Estimates for ideal, clean interfaces

When Nb(100) (Im3̄m) grown on Li₃Sb(100) (Fm3̄m) is calculated with ML-predicted r2SCAN+rVV10 (remark: this method failed a lab check: work of separation), the ideal work of separation is 1.4 J m⁻².
When P63/mmc ZrNi3(10-10) on P63/mmc PtSb(10-10) is calculated with ML-predicted r2SCAN+rVV10, the ideal work of separation is 2.5 J m⁻².
We ran ML-predicted r2SCAN+rVV10 on Cu(110) (Fm3̄m) grown on BaSnF₆(101̄0) (R3̄) (remark: this method failed a lab check: work of separation) and found that its ideal work of separation is 0.4 J m⁻².
We ran ML-predicted r2SCAN+rVV10 on Hf₃AlN(010) (Cmcm) grown on Pd(110) (Fm3̄m) and found that its ideal work of separation is 5.6 J m⁻².
We ran ML-predicted r2SCAN+rVV10 on FeCo(110) (Pm3̄m) grown on WC(112̄0) (P6̄m2) and found that its ideal work of separation is 4.4 J m⁻².
We ran ML-predicted r2SCAN+rVV10 on P4/mmm BaNb4O6(001) on Fd-3m C(111) (remark: this method failed a lab check: work of separation) and found that its ideal work of separation is 3.1 J m⁻².
When GaN(112̄0) (P6₃mc) grown on Ba₄Sb₂O(001) (I4/mmm) is calculated with ML-predicted r2SCAN+rVV10, the ideal work of separation is 1 J m⁻².
We ran ML-predicted r2SCAN+rVV10 on LaB₆(111) (Pm3̄m) grown on Na₂O(111) (Fm3̄m) (remark: this method failed a lab check: work of separation) and found that its ideal work of separation is 0.6 J m⁻².
We ran ML-predicted r2SCAN+rVV10 on NdGa₂(0001) (P6/mmm) grown on YH₂(111) (Fm3̄m) and found that its ideal work of separation is 1.6 J m⁻².
We ran ML-predicted r2SCAN+rVV10 on PtAl(110) (P2₁3) grown on TiS₃(001) (P2₁/m) (remark: this method failed a lab check: work of separation) and found that its ideal work of separation is 1.1 J m⁻².
We ran ML-predicted r2SCAN+rVV10 on P63/mmc Dy(0001) on P-3m1 CaMg2N2(0001) (remark: this method failed a lab check: work of separation) and found that its ideal work of separation is 1.7 J m⁻².
When Ti₃AlN(110) (Pm3̄m) grown on Co(0001) (P6₃/mmc) is calculated with ML-predicted r2SCAN+rVV10, the ideal work of separation is 4.4 J m⁻².